ML estimates (not first-principles results)

Q: What does ML-r²SCAN+rVV10 shifted to the HSE06 gap give for ordered Cs0.375Rb0.125K0.5Cl in R-3m, rhombohedral?
A: The 589 nm birefringence is 0.0019.